According to ML-r²SCAN+rVV10, triclinic Cs₄NiP₂S₈ [P-1] has an effective mass of electrons along the crystallographic c axis of 6.6 m_0. According to ML-r²SCAN+rVV10, orthorhombic TaW₃S₈ [Pmm2] has a width of the hyperbolic frequency range of 0.287 eV. According to ML-r²SCAN+U and HSE06, In7RuTeO8 [F-43m] has an intensity of the strongest infrared line of 6579 km/mol. At the ML-r²SCAN+rVV10 with HSE06 band edges level, CaS(100) contacted by ScRh₃(111) (remark: this method failed a lab check) shows an EF − Ev at the interface of 2.68 eV.